Output of a DFT surrogate for possibly hypothetical materials (not first-principles results):

## film of crystalline Hf3WN4 on a-ZrO2, interfacial oxygen 4.5 nm⁻²
ML-r2SCAN results
remark: a learned potential made the glass
unrelaxed work of separation: 5.53 J/m²

## film of SnC on a-HfO2
ML-r2SCAN results
remark: a learned potential made the glass
unrelaxed work of separation: 1.04 J/m²

## Al3W on amorphous HfO2
ML-r2SCAN results
remark: a learned potential made the glass
unrelaxed work of separation: 1.91 J/m²

## film of Pt3Be on a-HfO2, interfacial oxygen 2 nm⁻²
ML-r2SCAN results
remark: a learned potential made the glass
unrelaxed work of separation: 2.62 J/m²

## film of Nb3Au on a-Al2O3
ML-r2SCAN results
remark: a learned potential made the glass
unrelaxed work of separation: 1.72 J/m²

## film of crystalline Ni3Ag on a-ZrO2
ML-r2SCAN results
remark: a learned potential made the glass
unrelaxed work of separation: 1.11 J/m²

## film of crystalline Ti3Mo on a-ZrO2, interfacial oxygen 4.5 nm⁻²
ML-r2SCAN results
remark: a learned potential made the glass
unrelaxed work of separation: 3.94 J/m²

## film of AlRe on a-HfO2
ML-r2SCAN results
remark: a learned potential made the glass
unrelaxed work of separation: 2.38 J/m²

## film of crystalline Re on a-HfO2, interfacial oxygen 4.5 nm⁻²
ML-r2SCAN results
remark: a learned potential made the glass
unrelaxed work of separation: 2.01 J/m²

## film of In3Mo on a-ZrO2
ML-r2SCAN results
remark: a learned potential made the glass
unrelaxed work of separation: 0.54 J/m²

## film of LaSi on a-HfO2
ML-r2SCAN results
remark: a learned potential made the glass
unrelaxed work of separation: 2.75 J/m²

## film of Au3Pt on a-ZrO2
ML-r2SCAN results
remark: a learned potential made the glass
unrelaxed work of separation: 0.69 J/m²

## film of crystalline W3Nb on a-Al2O3, interfacial oxygen 7 nm⁻²
ML-r2SCAN results
remark: a learned potential made the glass
unrelaxed work of separation: 1.85 J/m²

## film of CoIn on a-HfO2
ML-r2SCAN results
remark: a learned potential made the glass
unrelaxed work of separation: 0.45 J/m²

## film of HfNi on a-ZrO2
ML-r2SCAN results
remark: a learned potential made the glass
unrelaxed work of separation: 3.81 J/m²

## Cu3Ga on amorphous HfO2 with 7 O/nm² between them
ML-r2SCAN results
remark: a learned potential made the glass
unrelaxed work of separation: 3.29 J/m²

## film of crystalline MoTi on a-ZrO2, interfacial oxygen 2 nm⁻²
ML-r2SCAN results
remark: a learned potential made the glass
unrelaxed work of separation: 3.95 J/m²

## film of Cu3Y on a-SiO2
ML-r2SCAN results
remark: a learned potential made the glass
unrelaxed work of separation: 1.97 J/m²

## film of Co3Sb on a-HfO2, interfacial oxygen 7 nm⁻²
ML-r2SCAN results
remark: a learned potential made the glass
unrelaxed work of separation: 2.11 J/m²

## Sb3Y on amorphous HfO2
ML-r2SCAN results
remark: a learned potential made the glass
unrelaxed work of separation: 1.45 J/m²

## film of crystalline In3NbN4 on a-Al2O3, interfacial oxygen 2 nm⁻²
ML-r2SCAN results
remark: a learned potential made the glass
unrelaxed work of separation: 2.29 J/m²

## Zr3Ti on amorphous ZrO2
ML-r2SCAN results
remark: a learned potential made the glass
unrelaxed work of separation: 4.36 J/m²

## film of crystalline Ti3AlN4 on a-HfSiO4
ML-r2SCAN results
remark: a learned potential made the glass
unrelaxed work of separation: 1.23 J/m²

## TiZr on amorphous ZrO2
ML-r2SCAN results
remark: a learned potential made the glass
unrelaxed work of separation: 4.54 J/m²